ML-r2SCAN+rVV10 gives PtC6N4H12Cl2 (space group P-1) an electron effective mass of 4 m₀. an ML model of a dielectric-dependent hybrid + SOC gives the β-AlInxGa1−xO3 (x = 0.5)/β-(AlxGa1−x)2O3 (x = 0.25) interface, (010) orientation, at the in-plane lattice constant of β-Ga2O3 (remark: this method failed a lab check) a valence-band offset (β-AlIn0.5Ga0.5O3 minus β-Al0.5Ga1.5O3) of -0.1 eV. ML-r²SCAN predicts that Na2Li2Sb2As2SeO15(01-12) (space group R3) has a surface energy per unit area of 0.9 J/m2. ML-r2SCAN+rVV10 predicts that BeS(110) (F-43m) on TiSi(110) (Pnma), lattice match 3 (remark: this method failed a lab check) has a work per unit area to separate the interface into two free surfaces of 1.0 J/m2. ML-r²SCAN predicts that As2S2O9 (space group Cc) has an ε∞ of 3.1. ML-HSE06 + SOC gives the AlN/In0.125Al0.8125Ga0.0625N interface, (0001) orientation, at the in-plane lattice constant of GaN (remark: this method failed a lab check) a conduction-band offset (In0.125Al0.8125Ga0.0625N minus AlN) of -0.9 eV. ML-LDA predicts that the hafnium nickel germanide Hf6NiGe2 (space group P-62m) has a shear elastic modulus of 77 GPa. ML-r²SCAN predicts that the (10-15) surface of Sc3Zn4Co3Sn4 (space group P-6m2) has a workfunction of 4.2 eV. ML-r2SCAN with HSE06 band edges predicts that a vacant oxygen site in barium rhenium oxide BaReO4 (space group I41/a) (remark: further charges may be stable) has an E(+/0) - E_VBM of 0.9 eV. ML-HSE06 predicts that Zn5(CN2)4(OH)F (space group Imm2) has an estimated bandgap energy of 4.2 eV. ML-r2SCAN+rVV10 predicts that TiAgP3Ru2 (space group P4/mbm) has an estimated bandgap energy of 0.0 eV. ML-HSE06 + SOC predicts that the CdS1−xTex (x = 0.4375)/GaAs1−xSbx (x = 0.8125) interface, (110) orientation, at the in-plane lattice constant of InAs (remark: this method failed a lab check) has a conduction-band offset (GaAs0.1875Sb0.8125 minus CdS0.5625Te0.4375) of 0.2 eV. ML-r2SCAN with HSE06's shift gives amorphous zirconium strontium oxynitride (Zr0.64Sr0.36O1.255N0.257) (remark: a learned potential made the glass; this method failed a lab check) an estimated band gap energy by the Tauc method of 3.8 eV. ML-r2SCAN+rVV10 gives the (010) surface of Na2Ge2S5 (space group Cmcm) (from the bulk band edges) an IP of 5.8 eV. ML-r2SCAN on a learned potential's paths predicts that cadmium diffusing interstitially in cadmium arsenide CdAs2 (space group P21/c) (path: the easiest) has an E_mig of 0.4 eV. ML-r²SCAN predicts that I in Mo at 400 K has a GB segregation free energy of -1.8 eV. ML-r2SCAN+rVV10 gives the (1 0 1) face of titanium tin telluride TiSnTe4 (space group P2/m) a surface energy per unit area of 0.2 J/m2. ML-r²SCAN predicts that largely disordered Sc3Re on amorphous Al2O3 (remark: a learned potential made the glass) has an unrelaxed Wad of 4.5 J/m2. ML-r2SCAN+rVV10 predicts that Sr(OH)F2·H2O(0 1 0) (space group Cm) has an IP of 6.6 eV. ML-r²SCAN gives KTa2Mn2Si8N16 (space group Cmcm) a shear elastic modulus of 54 GPa. ML-r2SCAN+rVV10 with HSE06 band edges gives a film of Ru(0001) on zinc blende-structured BN(110) a barrier height ΦBn of 3.2 eV. ML-optB86b-vdW predicts that CrPS (space group P4/nmm) has an estimated bandgap energy of 0.0 eV. ML-r²SCAN predicts that the (0 1 0) face of lithium copper manganese oxide LiCuMn2O4 (space group C2/m) (from the bulk band edges) has an IP of 4.4 eV. ML-r2SCAN+rVV10 predicts that a-Te0.71Ga0.2Si0.06Ge0.03 (remark: a learned potential made the glass) has a material density of 5.3 g/cm3. ML-r²SCAN predicts that Sc5RuGa2 intermetallic (space group Pbam) has an estimated bandgap energy of 0.0 eV. ML-r2SCAN+D4 predicts that LiUO3Br (space group Imma) has a shear elastic modulus of 20 GPa. ML-r2SCAN+rVV10 with HSE06 band edges gives the Y4C5(010) (Pbam)/BiTaO4(100) (Pnna) interface (remark: this method failed a lab check) a barrier height ΦBn of 0.9 eV. ML-HSE06 predicts that Mg4Al3GaB4O16 (space group Pnma) has an ε∞ of 2.9. ML-r2SCAN+rVV10 with HSE06 band edges gives the PdTe2(0001) (P-3m1)/Sr2Sn(001) (Pnma) interface (remark: this method failed a lab check) a barrier height ΦBn of 0.5 eV. ML-r2SCAN+rVV10 with HSE06 band edges predicts that OsAs2(001) (Pnnm) on PbClF(001) (P4/nmm) has a valence-band offset (OsAs2 minus PbClF) of 2.8 eV. ML-r²SCAN predicts that a Pt3Tl gate electrode on a-ZrO2 (remark: a learned potential made the glass; this method failed a lab check) has a metal gate effective work function of 4.7 eV. ML-r2SCAN+rVV10 with HSE06 band edges predicts that the Pd(111) (Fm-3m)/InGa3N4(010) (Cm) [wurtzite (11-20)] interface (remark: this method failed a lab check) has a barrier height ΦBn of 0.7 eV.